These calculated values have been blurred a little, so none is exact

{"formula": "rutile TiO2", "sg": "P42/mnm", "case": "Nb on Ti's site", "xc": "approximate HSE06 hybrid DFT", "remark": "sensitive to the host's soft mode", "(+/0) charge transition level below the CBM [eV]": 0.37}